Approximate values from a learned model for materials that may not exist (not first-principles results)

| formula | symmetry | system | method | remark | result |
|---|---|---|---|---|---|
| SrZr2O5 | P21/c | O vacancy, in the growth that favours it most | ML-r2SCAN with HSE06 band edges | further charges may be stable | formation energy with the Fermi level at midgap -1.6 eV |
| Hg2SnF6 | R-3 | (0001) surface | ML-r2SCAN+rVV10 | - | IP 7.7 eV |
| Ca7Bi2S10 | P-1 | - | ML-r2SCAN meta-GGA | - | clamped-ion permittivity ε∞ computed with the r2SCAN functional 6.1 |
| monoclinic CaReO4F | P2_1/c, monoclinic | Ca_Re–Re_Ca double antisite, charge: 0 | ML-r2SCAN meta-GGA | - | energy cost of swapping two nearby atoms 6.6 eV |
| orthorhombic CdV2O6 | Pbcn, orthorhombic | - | ML-HSE06 hybrid DFT | - | predicted band gap 3.6 eV |
| monoclinic Ru3Si5(10-1) surface | P2_1/c, monoclinic | from the bulk band edges | ML-r2SCAN meta-GGA | - | IP 4.7 eV |
| film of Ni(111) on LaInO3(100) | - | - | ML-r2SCAN+rVV10 with HSE06 band edges | - | electron Schottky barrier 1.6 eV |
| TiAl2/InAlAs2(001) | - | - | ML-r2SCAN with HSE06 band edges | this method failed a lab check | electron Schottky barrier 0.4 eV |
| tetragonal Al4ZnInPt | P4/mmm, tetragonal | - | ML-r2SCAN meta-GGA | - | bare plasma frequency ωpl 6.4 eV |
| Sr3SnO | Pm-3m | at 300 K | ML-r2SCAN meta-GGA | - | isotopically pure κph 4 W/m·K |
| Heusler Co2FeSi(331) surface | - | - | ML-r2SCAN meta-GGA | - | surface energy 2.6 J/m^2 |
| triclinic Y5W4Mo2O26 | P1, triclinic | - | ML-PBE0 | - | ε∞ 3.2 |
| cubic AlN | Fm-3m, cubic | substitutional S impurity at the N site | ML-HSE06 hybrid DFT | further charges may be stable | (-/0) level relative to the valence band maximum 6.0 eV |
| Mg0.375Hg0.625Se–In0.1875Al0.8125As0.75Sb0.25 heterointerface (substrate: AlAs0.55Sb0.45(001)) | - | - | ML-HSE06+SOC | this method failed a lab check | valence band discontinuity ΔEv (positive if higher in Hg0.625Mg0.375Se) -0.5 eV |
| orthorhombic YMg2Pd3 | Cmmm, orthorhombic | - | ML-r2SCAN meta-GGA | - | shear modulus G 28 GPa |
| K3Rb3Zn2Sn4N6 | I-4 | at 300 K | ML-r2SCAN+rVV10 | - | isotopically pure κph 1.3 W/m·K |